Q: What does ML-r2SCAN+rVV10 give for SiAs₂Se₇ [No. 2]?
A: The mean κ_lat at 300 K with no phonon–isotope scattering (r2SCAN phonon BTE) is 0.75 W/(m·K).